1. Sr2Sc2O5 [Ima2]: ML-r²SCAN electronic part of the relative permittivity at the r²SCAN level 3.77
2. Al₈SbN₇ [P2/m, no. 10]: ML-HSE electronic dielectric constant 5.41
3. C17H13F4NOS [P-1]: ML-PBEsol+U electronic dielectric constant 2.90
4. Y₃SbO₇ [Cmcm, no. 63]: ML-r²SCAN electronic dielectric constant 3.93